ML-r2SCAN gives an ErSi contact to CdS(10-10) a specific interface energy γi of -1.25 J/m².
ML-r2SCAN gives α-FeSi2 on InAs(110) a specific interface energy γi of 1.78 J/m².